# Learned estimates of DFT results for possibly hypothetical materials (not simulated directly)

Mn1 O36 Ta18 Ti5 (space group #143) was studied in ML-r2SCAN+U, where its μ_0M equals 0.050 T.
Within ML-DFT (r2SCAN), Cr1 Cu1 O6 Ti1 (space group #4) is found to have a μ_0M of 0.015 T.
Pb3BiNiAs3O13 (space group P1) was studied in ML-DFT (r2SCAN), where its μ_0M equals 0.008 T.
Within ML-DFT (r2SCAN), Eu1 O4 Y2 (space group #227) is found to have a μ_0M of 0.622 T.